Rough figures, taken from calculations and perturbed at random

| formula | case | theory | transition level below conduction band (+2/+1) [eV] |
|---|---|---|---|
| diamond (carbon) | Mg_C–Sn_C pair | approximate HSE06 | 5.1 |